| formula | space group | method | refractive index extrapolated to infinite wavelength |
|---|---|---|---|
| O6TaVZr | P4_2nm | ML-r²SCAN+U shifted to the HSE06 gap | 2.14 |
| F5GaSc | P2_1/c | ML-r²SCAN+U shifted to the HSE06 gap | 1.518 |
| Cs5PtRbTe2 | F-43m | ML-r²SCAN+rVV10 shifted to the HSE06 gap | 2.10 |
| Sr6As2PCl3 | C2/m | ML-r²SCAN+rVV10 shifted to the HSE06 gap | 2.28 |
| Ca2Ge5N8 | Cm | ML-r²SCAN shifted to the HSE06 gap | 2.12 |
| CsTa2BiO7 | P2/c | ML-r²SCAN shifted to the HSE06 gap | 2.05 |
| Ge2HgNa2S6 | P4mm | ML-r²SCAN shifted to the HSE06 gap | 2.20 |
| As3C3Fe4Na6O22 | P6_3/mmc | ML-r²SCAN+U shifted to the HSE06 gap | 1.79 |